Predictions of a model fitted to DFT

ML-GW (G0W0 from r2SCAN) run on Na2SrHgSb2 in Fdd2 finished: estimated band-gap energy = 0.8 eV
ML-r²SCAN run on silicon aluminum oxynitride glass (Al/(Si+Al) = 0.31, N/(N+O) = 0.1) (remark: a learned potential made the glass) finished: estimated E_gap (incl. tail states) = 4.1 eV
ML-r2SCAN with HSE06's shift run on Ta0.44Hf0.34La0.22O2.11 glass (remark: a learned potential made the glass; this method failed a lab check) finished: estimated Tauc optical gap = 5.0 eV
ML-r2SCAN with HSE06's shift run on amorphous Si62Zr29B9 oxynitride with 25% N (remark: a learned potential made the glass; this method failed a lab check) finished: estimated Tauc optical gap = 4.2 eV